# Machine-learning estimates for real and hypothetical materials (not calculations)

Zn$_2$GaCo$_2$ in Cmmm, #65 was studied in ML-r²SCAN, where its predicted band gap equals 0.00 eV.
Within ML-r²SCAN, CoNi6Pd in Fm-3m is found to have a bulk modulus of 210 GPa.
Within ML-r2SCAN+U, Mn5Fe5Rh2O16 in P21 (at 300 K) is found to have an isotopically pure lattice thermal conductivity of 6.7 W/(m K).
Within ML-r²SCAN, an amorphous SiO$_2$–HfO$_2$ dielectric stack incorporating a layer of Nb–Pb–O with cation fractions of 75% Nb and 25% Pb (remark: a learned potential made the glass; this method failed a lab check; the HfO2 is largely crystalline) is found to have a threshold shift of -0.364 V.
Within ML-r2SCAN+rVV10, the (001) surface of Ba3Au2Bi4 in C2/m is found to have a surface energy of 0.54 J/m2.
MoHg$_3$ in P6$_3$/mmc, #194 was studied in ML-r²SCAN, where its phonon-limited resistivity at 300 K equals 45.3 μΩ cm.
Within ML-r²SCAN, the (11-20) surface of La2V2Ga4TcAu6 in P3m1 is found to have a surface energy of 1.20 J/m2.
Within ML-r2SCAN+U+rVV10, CdMnInCl5 in C2/c is found to have a bulk modulus of 20.3 GPa.